formula  symmetry  case  theory  remark  result
Fe63Co25Ta12 amorphous alloy  -  -  ML-DFT-r2SCAN  a learned potential made the glass  density 9.6 g/cm³
Pd2S3  R-3m  -  ML-r2SCAN+rVV10  -  shear modulus 31 GPa
Sr2Si  Pnma  Si and Sr on each other's sites, charge: 0  ML-DFT-r2SCAN  -  energy to exchange two nearby atoms 4.4 eV
AlIr3RuCs2As3  P1  -  ML-DFT-r2SCAN  -  bulk modulus 49 GPa
Ag2La2O2TeS  P4mm  Zr on the La site, at the defect's most favorable μ limit  ML-r2SCAN with HSE06 band edges  further charges may be stable  formation energy with Fermi level in mid gap 1.4 eV
La5Ru2Pd  I4/mcm  -  ML-DFT-r2SCAN  -  bulk modulus 53 GPa
orthorhombic BaI2(001)/rhombohedral GeSb2Te4(0001) stack  -  -  ML-r2SCAN+rVV10 with HSE06 band edges  -  valence offset (film less substrate) -1.1 eV
AlCdSbSe  P3c1  -  ML-r2SCAN+rVV10  -  bulk modulus 54 GPa
ZrCuNaS3  Cmcm  Pm on the Na site, at the defect's most favorable μ limit  ML-r2SCAN with HSE06 band edges  further charges may be stable  formation energy with Fermi level in mid gap 0.2 eV
amorphous Y77Ge23 oxide  -  -  ML-r2SCAN+rVV10  a learned potential made the glass  formation energy -3.4 eV/atom
GaInAg2O4  P-3m1  Al on the In site  ML-r2SCAN with HSE06 band edges  further charges may be stable  transition level above valence band (0/-1) 2.3 eV
Ca4Nb2O9  P21/c  La on Ca's site  ML-DFT-HSE06  further charges may be stable  transition level above valence band (+1/0) 4.5 eV
WIr on Si(001)  -  -  ML-r2SCAN with HSE06 band edges  this method failed a lab check  electron barrier 0.6 eV
TaLi2O3  Pc  (11-3)-oriented surface  ML-DFT-r2SCAN  -  surface energy 1.0 J/m2
C20H17F5Cl2O2  P1  -  ML-r2SCAN+rVV10  -  hole mass 15 m_e
C14H12O4  P-1  -  ML-r2SCAN+rVV10  -  hole mass 6 m_e
AlAgCl4  Pmc2_1  -  ML-r2SCAN+rVV10  -  shear modulus 6 GPa
BaSm2PdO5  Pnma  -  ML-DFT-r2SCAN  4f levels left out  predicted band gap 2.4 eV
W2Ga  Fd-3m  -  ML-PBEsol+SOC  -  phonon-limited resistivity at 300 K 27 μΩ cm
MgCa6Se2S5  P1  -  ML-DFT-r2SCAN  -  bulk modulus 59 GPa
ZnSiP2  I-42d  neutral P vacancy, P-rich  ML-DFT-r2SCAN  -  defect formation energy 3.4 eV
InAg3O3  C2/m  -  ML-DFT-r2SCAN  -  static permittivity 14
OsBa4N4  P-1  (102)-oriented surface  ML-DFT-r2SCAN  -  work function 2.0 eV
junction between In0.3125Ga0.6875As0.25Sb0.75 and InAsSb (Sb content 6.25%) grown on InP(001)  -  -  ML-HSE06+SOC  this method failed a lab check  electron barrier from the first layer into the second -0.7 eV
ordered Hg0.8Zn0.2Te  R3m  (10-14)-oriented surface  ML-r2SCAN+rVV10  -  surface energy 0.3 J/m2
CaSeO4  I41/a  F on O's site  ML-r2SCAN with HSE06 band edges  further charges may be stable  transition level above valence band (+1/0) 2.7 eV
Ti  P63/mmc  dilute Mo solute  ML-DFT-r2SCAN  -  heat of solution from its element 0.6 eV
Pb26Pd27Ti25  R3  -  ML-DFT-r2SCAN  -  bulk modulus 112 GPa
a-Al0.44Ba0.32Si0.21Sr0.03O0.41N0.68  -  -  ML-r2SCAN with HSE06's shift  a learned potential made the glass; this method failed a lab check  predicted Tauc gap 3.4 eV
fcc Au(100) grown on SnSe(100) (Pnma)  -  -  ML-r2SCAN+rVV10  this method failed a lab check  work of separation 1.0 J/m²
In6MgTe7  R-3  -  ML-DFT-r2SCAN  -  plasma frequency 3.5 eV
GaPt5Mg2B2  P4/mbm  (110)-oriented surface  ML-RPBE  -  adsorption energy of C by RPBE 3.2 eV